Surrogate-model predictions

Task: estimate the estimated HSE06 result for the Ag_C-F_i pair in 3C-SiC.
Answer: pair binding energy (Ag_C(+1) + F_i(+1) → Ag_C–F_i(+2)) 1.4 eV